Estimates for ideal, clean interfaces

Compound & Functional & Remark & Result \\
\hline
C2/m TaTe$_2$ (20$\bar{1}$)/Pm$\bar{3}$m LaPb$_3$ (100) & estimated r²SCAN+rVV10 & - & work of separation (WoS) 1.2 J/m2 \\
P6$_3$/mmc Dy (0001)/P6$_3$/mmc Ti$_2$GaC (0001) & estimated r²SCAN+rVV10 & - & work of separation (WoS) 3.2 J/m2 \\
P-62m Yb3Si5(10-11) on P-3m1 CaMg2Bi2(0001) & estimated r²SCAN+rVV10 & this method failed a lab check: work of separation & work of separation (WoS) 1.2 J/m2 \\
Im-3m Ta(110) on Pm-3m ZrRu(100) & estimated r²SCAN+rVV10 & - & work of separation (WoS) 5.4 J/m2 \\
Fm$\bar{3}$m Pt (100)/R$\bar{3}$m PtTe (0001) & estimated r²SCAN+rVV10 & - & work of separation (WoS) 2.3 J/m2 \\
P6$_3$/mmc Co (0001)/I$\bar{4}$2d MgGeP$_2$ (101) & estimated r²SCAN+rVV10 & this method failed a lab check: work of separation & work of separation (WoS) 2.3 J/m2 \\
Cd (0001) in contact with YB-terminated aluminium diboride-structured YB$_2$ (11$\bar{2}$1) & estimated r²SCAN+rVV10 & this method has passed no lab check, and failed one on pairs that react & interfacial cleavage energy 1.5 J/m2 \\
P6$_3$/mmc MoSe$_2$ (0001)/P$\bar{3}$m1 ZrSe$_2$ (0001) & estimated r²SCAN+rVV10 & - & work of separation (WoS) 0.3 J/m2 \\
Fm$\bar{3}$m NdSb (100)/P6$_3$/mmc Ti$_2$GaN (10$\bar{1}$1) & estimated r²SCAN+rVV10 & - & work of separation (WoS) 1.5 J/m2 \\
TiAl (101) in contact with β-YF3-structured YF$_3$ (111) & estimated r²SCAN+rVV10 & this method failed a lab check: a work of adhesion's change between two substrates & interfacial cleavage energy 0.8 J/m2 \\
Fe(110) on MoC(10−11) (tungsten carbide structure) & estimated r²SCAN+rVV10 & this method has passed no lab check, and failed one on pairs that react & interfacial cleavage energy 4.3 J/m2 \\
Rh (001) in contact with Pd-terminated delafossite-structured PdCoO$_2$ (0001) & estimated r²SCAN+rVV10 & this method has passed no lab check, and failed one on pairs that react & interfacial cleavage energy 4.7 J/m2 \\
P$\bar{3}$m1 Ta$_2$C (01$\bar{1}$1)/R$\bar{3}$ CaMgC$_2$O$_6$ (21$\bar{3}$4) & estimated r²SCAN+rVV10 & this method failed a lab check: work of separation & work of separation (WoS) 1.1 J/m2 \\
Pnnm NiSb$_2$ (010)/I4$_1$/a CaWO$_4$ (001) & estimated r²SCAN+rVV10 & this method failed a lab check: work of separation & work of separation (WoS) 0.3 J/m2 \\
P2$_1$ HfZrO$_4$ (001) [ferroelectric hafnia (100)]/F$\bar{4}$3m BeS (100) & estimated r²SCAN+rVV10 & - & work of separation (WoS) 2.2 J/m2 \\
Fddd Sc$_2$S$_3$ (001)/F$\bar{4}$3m LiAlSi (110) & estimated r²SCAN+rVV10 & - & work of separation (WoS) 0.8 J/m2 \\
R3m GeTe(11-20) on F-43m CdSe(110) & estimated r²SCAN+rVV10 & - & work of separation (WoS) 0.7 J/m2 \\
P$\bar{4}$2$_1$c Pd$_4$Se (100)/Fm$\bar{3}$m Pt (111) & estimated r²SCAN+rVV10 & - & work of separation (WoS) 3.5 J/m2 \\
Pnma ZrGe (001)/P4/mbm YB$_4$ (100) & estimated r²SCAN+rVV10 & - & work of separation (WoS) 2.9 J/m2 \\
Pm-3m NbRh3(111) on I4/mmm NbPd3(112) & estimated r²SCAN+rVV10 & - & work of separation (WoS) 5 J/m2 \\
Pnnm RuSb$_2$ (110)/P$\bar{3}$m1 HfSe$_2$ (0001) & estimated r²SCAN+rVV10 & - & work of separation (WoS) 0.3 J/m2 \\
Fd$\bar{3}$m ZrMo$_2$ (110)/P4/mmm PdHg (101) & estimated r²SCAN+rVV10 & - & work of separation (WoS) 3.3 J/m2 \\
Cmcm Nb$_2$B$_3$ (010)/I$\bar{4}$2d AgInS$_2$ (110) & estimated r²SCAN+rVV10 & this method failed a lab check: work of separation & work of separation (WoS) 2.5 J/m2 \\
Pnma PtSi (011)/P4$_2$/nmc HgI$_2$ (001) & estimated r²SCAN+rVV10 & this method failed a lab check: work of separation & work of separation (WoS) 0.7 J/m2 \\
Pm-3m BaMoO3(100) on R-3m NaYS2(10-14) & estimated r²SCAN+rVV10 & this method failed a lab check: work of separation & work of separation (WoS) 1.9 J/m2 \\
R-3m Bi(01-12) on Fm-3m Co2FeAl(111) & estimated r²SCAN+rVV10 & - & work of separation (WoS) 2.6 J/m2 \\
Pnma NiSi(001) on P63/mmc Sr(10-11) & estimated r²SCAN+rVV10 & - & work of separation (WoS) 2.1 J/m2 \\
P6$_3$/mmc NiSb (0001)/I4$_1$/amd ZrSiO$_4$ (100) & estimated r²SCAN+rVV10 & this method failed a lab check: work of separation & work of separation (WoS) 1.2 J/m2 \\
Pm$\bar{3}$m ScPt (110)/Pnnm OsSb$_2$ (110) & estimated r²SCAN+rVV10 & this method failed a lab check: work of separation & work of separation (WoS) 2.2 J/m2 \\
R-3m CuFeO2(01-12) on P-3m1 CaMg2N2(0001) & estimated r²SCAN+rVV10 & - & work of separation (WoS) 1.4 J/m2 \\
K (110) in contact with CuAl2-structured Mo$_2$B (101) & estimated r²SCAN+rVV10 & this method has passed no lab check, and failed one on pairs that react & interfacial cleavage energy 1.1 J/m2 \\
Pm-3m ZrRu(110) on P21/m Ir4Si5(10-1) & estimated r²SCAN+rVV10 & - & work of separation (WoS) 3.8 J/m2 \\